A fitted model's guesses for known or invented materials:

Calculations on CaMnNiO5 (P21/c) with ML-r2SCAN+U yield a hole effective mass of 4.6 m_0.
With ML-r2SCAN+rVV10, averaged at 300 K, we obtain for As3BO12Rh3Tl (Pm) an average hole effective mass of 2.79 m_0.
Calculations on Cl4Na2Pt (P4/mmm) with ML-r2SCAN+rVV10 yield a hole effective mass of 2.90 m_0.
Calculations on CaCo2FeO12P3 (P-1) with ML-r2SCAN+U yield a hole effective mass of 15.3 m_0.
With ML-r2SCAN+U, we obtain for Bi2ZnCrO6 (Cm) a hole effective mass of 3.18 m_0.
Calculations on Ac2STe2 (Cmc21) with ML-r2SCAN+rVV10 yield a hole effective mass of 0.89 m_0.
Calculations on O3PtRa (P63mc) with ML-r2SCAN yield a hole effective mass of 2.89 m_0.
Calculations on BaHKO4Si (P21) with ML-r2SCAN yield a hole effective mass of 6.3 m_0.
With ML-r2SCAN+rVV10, we obtain for Hg3I3P (Pm) a hole effective mass of 0.65 m_0.
Calculations on ordered Ga2Se1.5S1.5 (Pmc21) with ML-r2SCAN+rVV10 yield a hole effective mass of 1.45 m_0.
With ML-r2SCAN, without spin-orbit coupling, averaged at 300 K, we obtain for As2Cl2In2Zn (Pmn21) an average hole effective mass of 0.45 m_0.
With ML-r2SCAN+rVV10, we obtain for BaCs2Ge3Se8TeTl2 (C2/m) a hole effective mass of 1.43 m_0.
Calculations on CsGd2CuS4 (P21) with ML-r2SCAN+rVV10 yield a hole effective mass of 1.48 m_0.
Calculations on NaO8PaTa2 (P-3m1) with ML-r2SCAN yield a hole effective mass of 2.50 m_0.
With ML-r2SCAN, we obtain for CaCeK2O4 (P2/m) a hole effective mass of 2.84 m_0.
With ML-r2SCAN+U, we obtain for Co6F11O (P1) a hole effective mass of 20.2 m_0.
With ML-r2SCAN+U, we obtain for CsF18K2Mo3 (C2/m) a hole effective mass of 29.1 m_0.
With ML-r2SCAN+rVV10, we obtain for C7H15BrP2O (P21) a hole effective mass of 10.5 m_0.
With ML-r2SCAN, we obtain for F2In (C2/c) a hole effective mass of 1.35 m_0.
Calculations on Ac2LiNbO6 (P63/mmc) with ML-r2SCAN yield a hole effective mass of 2.15 m_0.
Calculations on rhombohedral FHoO with ML-r2SCAN yield a hole effective mass of 2.75 m_0.
With ML-r2SCAN, we obtain for ZnCdS2 (R3m) a hole effective mass of 0.88 m_0.
With ML-r2SCAN, we obtain for Hg2Mo2O7 (P2/c) a hole effective mass of 1.83 m_0.
With ML-r2SCAN, we obtain for BiNaO5Si (Pnma) a hole effective mass of 3.9 m_0.
With ML-r2SCAN+rVV10, we obtain for CaHgP4Si2 (I-4) a hole effective mass of 0.62 m_0.
With ML-r2SCAN+rVV10, we obtain for C22H26CdBr8O6 (P-1) a hole effective mass of 8.8 m_0.
Calculations on BaF6GaLi (P312) with ML-r2SCAN yield a hole effective mass of 12.6 m_0.
Calculations on C4K2O8Sr (Cm) with ML-r2SCAN yield a hole effective mass of 5.5 m_0.
Calculations on Al3GeMgN5 (Pmmn) with ML-r2SCAN yield a hole effective mass of 1.47 m_0.
Calculations on CaCsF6Sc (Imma) with ML-r2SCAN yield a hole effective mass of 10.3 m_0.
With ML-r2SCAN+rVV10, we obtain for Cu3Ge4H12N20 (P-1) a hole effective mass of 8.2 m_0.
With an ML model of a calculation of effective masses (r2SCAN on HSE06's structure, without spin-orbit coupling), we obtain for ordered Cs0.5Na0.5C (Pbcm) an average hole effective mass of 3.4 m_0.